Machine-learning estimates, not calculations

At the estimated HSE06 level, substitutional Sb on the Si site and As on the C sublattice side by side in 4H-SiC shows a neutral-state association energy of -0.18 eV.